# ML estimates for materials that may not exist (not simulated directly)

Formula	Symmetry	Case	Functional	Result
trigonal RbHgIrF<sub>6</sub>	P312	evaluated at temperature T = 300 K	ML-DFT (r2SCAN)	phonon thermal diffusivity 0.48 mm²/s
NbP(001)/Cu(100) junction, coincidence cell 3	-	-	ML-r²SCAN+rVV10	d<sub>min</sub> (film–substrate) 2.48 Å
CuPaMo2S5	Cmc21	-	ML-r²SCAN+SOC	E<sub>g</sub> (r2SCAN+SOC) 0.44 eV
Sc2Ni3	Immm	-	ML-DFT (r2SCAN)	elastic constant C<sub>13</sub> 96 GPa